# Surrogate-model predictions

ML-HSE06 with spin–orbit coupling run on Al0.0625Ga0.9375As0.625P0.375/GaAs heterojunction, strained to GaAs (001) finished: estimated energy gap of GaAs = 1.30 eV